Surrogate-model predictions

estimated r²SCAN+rVV10 predicts that R-3m SrUO4(01-12) on R-3m TlBiTe2(0001) has a work of separation per unit area of 0.31 J m⁻².
estimated r²SCAN+rVV10 predicts that Be(0001) in contact with NbN(001) (remark: this method has passed no lab check, and failed one on pairs that react) has an interface separation energy of 2.09 J m⁻².
estimated r²SCAN+rVV10 predicts that NdMg₂(100) deposited on BaO(100) (remark: this method failed a lab check: work of separation) has a work of separation per unit area of 1.08 J m⁻².
estimated r²SCAN+rVV10 gives Ba₃W₂O₉(112̄0) deposited on tetragonal GeO₂(100) a work of separation per unit area of 0.56 J m⁻².
estimated r²SCAN+rVV10 gives TiN(001) in contact with Ca-terminated CaTiO₃(010) (remark: this method failed a lab check: a work of adhesion's change between two substrates) an interface separation energy of 0.95 J m⁻².
estimated r²SCAN+rVV10 predicts that P63/mcm Hf5Ge3(10-10) on P4/mmm FePt(100) has a work of separation per unit area of 4.34 J m⁻².
estimated r²SCAN+rVV10 gives Ta₂Ni(211) deposited on CdCl₂(0001) (remark: this method failed a lab check: work of separation) a work of separation per unit area of 1.05 J m⁻².
estimated r²SCAN+rVV10 gives CoAl(110) in contact with MoB(110) (remark: this method has passed no lab check, and failed one on pairs that react) an interface separation energy of 4.02 J m⁻².